Neural-network predictions for possibly hypothetical materials (not simulated directly):

- SrZnOTe in P4/nmm: ML-r²SCAN (remark: without LO-TO splitting) highest Γ-point phonon frequency 491 cm-1
- perovskite dysprosium orthogallate: ML-r²SCAN (remark: without LO-TO splitting) highest Γ-point phonon frequency 678 cm-1
- Ca2MnSbO6 in P21/m: ML-r²SCAN+U (remark: without LO-TO splitting) highest Γ-point phonon frequency 750 cm-1
- AlYSe2 in Cm: ML-r²SCAN+rVV10 (remark: without LO-TO splitting) highest Γ-point phonon frequency 351 cm-1